Estimated by a model fitted to DFT

P6/mmm YbSi₂ (112̄1) on Fm3̄m Co₂MnGa (100) | estimated r2SCAN+rVV10 | work of separation: 3.8 J/m²